BaSb₂Te₄(011̄5) (No. 166) by ML-r2SCAN+rVV10 → E_surf 0.35 J/m²
TaSrO₃(101) (No. 62) by ML-r²SCAN → E_surf 1.23 J/m²
CuAg4In (P4/mmm), (102) surface by ML-r²SCAN → E_surf 0.88 J/m²
In₂Li₂SiSe₆(331̄) (No. 9) by ML-r2SCAN+rVV10 → E_surf 0.50 J/m²
hafnia(210) (No. 87) by ML-r²SCAN → E_surf 1.01 J/m²
Ru₃Ni₁₀Zn₈Al₁₂Mn₂(213̄7) (No. 166) by ML-r²SCAN → E_surf 1.80 J/m²
Y₃BC(111) (No. 221) by ML-r²SCAN → E_surf 1.35 J/m²
Sn₂Ni₂Gd(101) (No. 129) by ML-r²SCAN → E_surf 1.27 J/m²
AuPt₂Pd₉(111) (No. 123) by ML-r²SCAN → E_surf 1.64 J/m²
LuBr₂Cl(001) (No. 12) by ML-r2SCAN+rVV10 → E_surf 0.08 J/m²
Al₇Pt₄Ca₃(010) (No. 12) by ML-r²SCAN → E_surf 1.24 J/m²
Y₆Si₂PtAu₃(331) (No. 225) by ML-r²SCAN → E_surf 1.13 J/m²
AgAsSe(100) (No. 62) by ML-r²SCAN → E_surf 0.24 J/m²
IrBi₄O₇(111) (No. 227) by ML-r2SCAN+rVV10 → E_surf 0.45 J/m²
BiAl₁₁Sc₁₂N₂₄(131̄) (No. 6) by ML-r²SCAN → E_surf 1.58 J/m²
ZnMgGe(311) (No. 216) by ML-r²SCAN → E_surf 0.88 J/m²